Estimated by a model fitted to DFT

HfMo<sub>2</sub> (100) (Fd-3m) covered by Au (111) (Fm-3m)
functional: ML-estimated r2SCAN+rVV10
work of separation: 3.91 J/m²

CeO<sub>2</sub> (111) (Fm-3m) covered by Bi (0001) (R-3m)
functional: ML-estimated r2SCAN+rVV10
remark: this method failed a lab check: work of separation
work of separation: 0.44 J/m²

Pnma GeSe(100) on Cmcm BaZnOS(011)
functional: ML-estimated r2SCAN+rVV10
work of separation: 0.59 J/m²

Ca<sub>2</sub>Ge (100) (Pnma) covered by Nb<sub>2</sub>C (201) (Pnma)
functional: ML-estimated r2SCAN+rVV10
remark: this method failed a lab check: work of separation
work of separation: 1.77 J/m²